{"compound": "Ca3Dy4O9", "space_group": "Pmn21", "method": "ML-r²SCAN and HSE06", "largest shear d [pC/N]": 7.1}
{"compound": "tin ditelluride", "space_group": "No. 1", "method": "ML-r²SCAN+rVV10 and r²SCAN", "largest shear d [pC/N]": 57}
{"compound": "BaSrCd2Sb2O", "space_group": "No. 107", "method": "ML-r²SCAN+rVV10 and r²SCAN", "largest shear d [pC/N]": 15.7}
{"compound": "Ca4SbPO", "space_group": "No. 107", "method": "ML-DFT (r2SCAN)", "largest shear d [pC/N]": 7.8}
{"compound": "FeIn2TlO6", "space_group": "R3", "method": "ML-r²SCAN+U and HSE06", "largest shear d [pC/N]": 8.0}
{"compound": "AgSnNH2S2", "space_group": "I-42d", "method": "ML-DFT (r2SCAN)", "largest shear d [pC/N]": 9.8}
{"compound": "Sr2S3O8", "space_group": "No. 186", "method": "ML-r²SCAN+U and HSE06", "largest shear d [pC/N]": 14.7}
{"compound": "MnHg4Se5", "space_group": "No. 156", "method": "ML-DFT (r2SCAN)", "largest shear d [pC/N]": 14.1}
{"compound": "Nd3Ga3BO9", "space_group": "Cmc21", "method": "ML-DFT (r2SCAN)", "largest shear d [pC/N]": 7.3}
{"compound": "MgFe3Co8O16", "space_group": "P-4m2", "method": "ML-r²SCAN+U and HSE06", "largest shear d [pC/N]": 0.83}
{"compound": "CaGa4S7", "space_group": "No. 31", "method": "ML-DFT (r2SCAN)", "largest shear d [pC/N]": 10.6}
{"compound": "SeCrTi(PO4)3", "space_group": "No. 161", "method": "ML-r²SCAN+U and HSE06", "largest shear d [pC/N]": 1.83}
{"compound": "Sr2MgSi2O7", "space_group": "P-421m", "method": "ML-r²SCAN and HSE06", "largest shear d [pC/N]": 2.04}
{"compound": "VCa3O4", "space_group": "No. 31", "method": "ML-DFT (r2SCAN)", "largest shear d [pC/N]": 10.2}
{"compound": "silver aluminum oxide", "space_group": "No. 122", "method": "ML-DFT (r2SCAN)", "largest shear d [pC/N]": 14.7}
{"compound": "MgInTiF6", "space_group": "No. 149", "method": "ML-DFT (r2SCAN)", "largest shear d [pC/N]": 7.5}